All values below are estimates from a machine-learned model of what the named method would give, not calculations or measurements. Some random noise has been added.

For a vacant site bordered by one In and one Ga in substitutional positions in diamond cubic Si, the vacancy-dopant cluster binding energy (amount by which the neutral cluster lies below all its isolated neutral parts) at the estimated DFT-HSE06 level of theory is 3.1 eV.
Estimated DFT-HSE06 | interstitial Ta next to interstitial Ta in diamond-cubic Ge (Fd-3m) | binding energy of the complex for neutral defects (energy released on pairing) | about 1.41 eV
For the binding energy E_b (energy cost of separating the pair) for neutral defects of the (B(Ge) + Ca(Ge)) complex in diamond-cubic germanium (Fd-3m), estimated DFT-HSE06 yields about 0.8 eV.
In the case of the Mg_Ge-Ru_i associate in diamond-cubic Ge, the complex binding energy (energy cost of separating the pair) for neutral defects from estimated DFT-HSE06 is 1.81 eV.
The estimated DFT-HSE06 functional places the association energy (neutral defects, energy cost of separating the pair) for a complex of an interstitial vanadium atom and Zr on a lattice site in α-germanium at 1.59 eV.
In this work, the binding energy of the complex for neutral defects (positive means attraction) for a Ca–F defect pair (Ca$_{Ge}$–F$_{i}$) in zinc blende SiGe (ordered alloy structure) at the estimated DFT-HSE06 level is about 2.41 eV.
The estimated DFT-HSE06 value of the binding energy of the added interstitial for the Ta_i defect held at a single S3V defect in diamond cubic Si (Fd-3m) (remark: all defects neutral) is 1.8 eV.
The estimated DFT-HSE06 functional places the association energy (neutral defects, > 0 is attractive) for Y on Ge's site next to Zn on Ge's site in zinc-blende SiGe (F-43m, an ordered alloy) at 0.7 eV.
If estimated DFT-HSE06 is used for a substitutional Mn atom paired with a substitutional Br atom (MnSi–BrSi) in elemental silicon, the resulting pairing energy (> 0 is attractive) for neutral pair from neutral constituents is 2.3 eV.
[estimated DFT-HSE06] The binding energy (> 0 is attractive) for neutral pair from neutral constituents for the Au-Ni pair (AuSi–NiGe) in zincblende Si₀.₅Ge₀.₅ (an ordered alloy) is 0.3 eV.
We report the estimated DFT-HSE06 total vacancy-dopant binding energy for a monovacancy with one Se and three In substituted in its first shell in diamond cubic Si (Fd-3m) (remark: all defects neutral) as about 7.26 eV.
The value we adopt for the estimated DFT-HSE06 Eb (energy released on pairing) for neutral defects of the niobium-palladium pair (Nb_i–Pd_Si) in zincblende SiGe (F-43m, chemically ordered alloy) is 2.1 eV.
With exchange and correlation described by estimated DFT-HSE06, the complex binding energy for neutral defects (positive means attraction) for Pt_Ge-Fe_Si in zincblende SiGe (an ordered alloy) is about 0.4 eV.
The predicted pair binding energy (positive means attraction) for neutral pair from neutral constituents for an Au_Ge-H_i pair in diamond-cubic Ge (#227), using estimated DFT-HSE06, is 1.28 eV.
